Surrogate-model predictions

Pnma SrRuO3(010) on P-3m1 CaMg2Bi2(0001) by ML-r2SCAN+rVV10 (remark: this method failed a lab check: work of separation) => work of separation per unit area 2.54 J/m2
monoclinic As2Te3(100)/tetragonal NdOCl(001) junction by ML-r2SCAN+rVV10 => work of separation per unit area 0.21 J/m2
orthorhombic ScGe(010)/tetragonal TaRu(110) junction by ML-r2SCAN+rVV10 => work of separation per unit area 3 J/m2
monoclinic CuAl(11-2)/rhombohedral Ca2AsI(10-14) junction by ML-r2SCAN+rVV10 (remark: this method failed a lab check: work of separation) => work of separation per unit area 0.99 J/m2
cubic NiO(100)/orthorhombic KO(010) junction by ML-r2SCAN+rVV10 => work of separation per unit area 0.54 J/m2
orthorhombic NbB(010)/hexagonal NbN(10-10) junction by ML-r2SCAN+rVV10 => work of separation per unit area 3.94 J/m2
hexagonal ScB2(11-20)/orthorhombic Sc2S3(001) junction by ML-r2SCAN+rVV10 (remark: this method failed a lab check: work of separation) => work of separation per unit area 1.79 J/m2
orthorhombic Bi2O2S(021)/orthorhombic MoO3(100) junction by ML-r2SCAN+rVV10 => work of separation per unit area 0.28 J/m2
P63/mcm Ti5Si3(0001) on Pnma SrH2(001) by ML-r2SCAN+rVV10 (remark: this method failed a lab check: work of separation) => work of separation per unit area 1.74 J/m2
rhombohedral SrSn2As2(0001)/tetragonal CaCrO4(101) junction by ML-r2SCAN+rVV10 (remark: this method failed a lab check: work of separation) => work of separation per unit area 0.33 J/m2
hexagonal Re(0001)/cubic CaF2(111) junction by ML-r2SCAN+rVV10 (remark: this method failed a lab check: work of separation) => work of separation per unit area 0.5 J/m2
I4/mmm OsAl2(101) on R-3m KLaTe2(01-12) by ML-r2SCAN+rVV10 => work of separation per unit area 1 J/m2
cubic Cu3Au(110)/cubic Dy2O3(110) junction by ML-r2SCAN+rVV10 (remark: this method failed a lab check: work of separation) => work of separation per unit area 1.62 J/m2
monoclinic Pt5Se4(001)/rhombohedral AlF3(10-14) junction by ML-r2SCAN+rVV10 (remark: this method failed a lab check: work of separation) => work of separation per unit area 0.46 J/m2
hexagonal TiSe(10-10)/monoclinic HgCdO2(11-1) junction by ML-r2SCAN+rVV10 (remark: this method failed a lab check: work of separation) => work of separation per unit area 2.57 J/m2
P21/m TaSe3(10-1) on Fm-3m Co2MnSn(111) by ML-r2SCAN+rVV10 => work of separation per unit area 1.82 J/m2
B-terminated ReB2(0001) (rhenium diboride structure) with a Rh(001) overlayer by ML-r2SCAN+rVV10 (remark: this method has passed no lab check, and failed one on pairs that react) => interface separation energy 4.6 J/m2
orthorhombic Mo2C(101)/orthorhombic RbO(001) junction by ML-r2SCAN+rVV10 (remark: this method failed a lab check: work of separation) => work of separation per unit area 0.45 J/m2
Sr(001) on TaC(110) (rock salt structure) by ML-r2SCAN+rVV10 (remark: this method has passed no lab check, and failed one on pairs that react) => interface separation energy 2.68 J/m2
hexagonal CoSn(10-10)/rhombohedral LaCuO3(01-12) junction by ML-r2SCAN+rVV10 => work of separation per unit area 3.67 J/m2
orthorhombic LaGaO3(100)/cubic KMgH3(110) junction by ML-r2SCAN+rVV10 => work of separation per unit area 2.13 J/m2
NbB(111) (CrB structure) with a CoAl(110) overlayer by ML-r2SCAN+rVV10 (remark: this method has passed no lab check, and failed one on pairs that react) => interface separation energy 4.09 J/m2
Cmcm TiSi2(010) on P-3m1 MgI2(0001) by ML-r2SCAN+rVV10 (remark: this method failed a lab check: work of separation) => work of separation per unit area 0.51 J/m2
hexagonal Ti2AlC(0001)/cubic AlAs(111)A junction by ML-r2SCAN+rVV10 (remark: this method failed a lab check: work of separation) => work of separation per unit area 2.8 J/m2
V(110) on LiYF4(101) (scheelite structure) by ML-r2SCAN+rVV10 (remark: this method failed a lab check: a work of adhesion's change between two substrates) => interface separation energy 0.76 J/m2
cubic ZrRu(110)/cubic LaRh2(110) junction by ML-r2SCAN+rVV10 => work of separation per unit area 3.44 J/m2
cubic Fe(110)/orthorhombic RuSb2(010) junction by ML-r2SCAN+rVV10 (remark: this method failed a lab check: work of separation) => work of separation per unit area 2.46 J/m2
hexagonal ThNi2(10-11)/cubic HfB12(100) junction by ML-r2SCAN+rVV10 => work of separation per unit area 3.97 J/m2
tetragonal Mo2N(101)/tetragonal Ti3Ge(110) junction by ML-r2SCAN+rVV10 => work of separation per unit area 4.37 J/m2
W(111) [Im-3m]/cubic TmTl(110) junction by ML-r2SCAN+rVV10 => work of separation per unit area 3.17 J/m2
I4/mcm Ta2B(001) on P63/mmc NbSe2(0001) by ML-r2SCAN+rVV10 => work of separation per unit area 2.57 J/m2
Ta-terminated TaN(0001) (ε-TaN structure) with a W(110) overlayer by ML-r2SCAN+rVV10 (remark: this method has passed no lab check, and failed one on pairs that react) => interface separation energy 6.33 J/m2